# Values estimated by a neural network for possibly hypothetical materials (not calculations)

Ba₂Rb₃Ge₄As₅O₁₉ (P31m) by ML-DFT-r2SCAN => estimated band-gap energy 3.70 eV
AlAu₃Cu₄ (P4/mmm) by ML-DFT-r2SCAN => estimated band-gap energy 0.00 eV